Estimates for ideal, clean interfaces

tetragonal Cu2CdSnS4(001) covered by orthorhombic ZrGe2(010) by estimated r2SCAN+rVV10 (remark: this method failed a lab check: work of separation) => work of separation 1.8 J/m²
orthorhombic Ag2GeS3(100) covered by orthorhombic AlGaN2(110) [wurtzite (10-10)] by estimated r2SCAN+rVV10 => work of separation 0.7 J/m²
cubic Cu3Au(110) covered by cubic Ir2P(100) by estimated r2SCAN+rVV10 => work of separation 3.7 J/m²
I41/amd Mo2N(001) on R-3m RbSmS2(0001) by estimated r2SCAN+rVV10 (remark: this method failed a lab check: work of separation) => work of separation 0.3 J/m²